Surrogate-model predictions for real and hypothetical materials (not simulated directly):

* hexagonal AlN (10-10)/hexagonal AlAs (10-10): ML-r2SCAN+rVV10 with HSE06 band edges valence-band edge of AlN above that of AlAs -2.2 eV
* Pd5ZnP [P4/mmm], (312) surface: ML-r2SCAN work function Φ 4.6 eV
* GaAs0.5Sb0.5–In0.8125Ga0.1875As0.375P0.625 heterointerface, pseudomorphic on In0.375Al0.625As(001): ML-HSE06 with spin–orbit coupling (remark: this method failed a lab check) valence-band edge of GaAs0.5Sb0.5 above that of In0.8125Ga0.1875As0.375P0.625 0.6 eV
* 1L ZrNCl supported on ZrSiS: ML-r2SCAN+rVV10 work per unit area to rigidly separate the interface 0.2 J/m²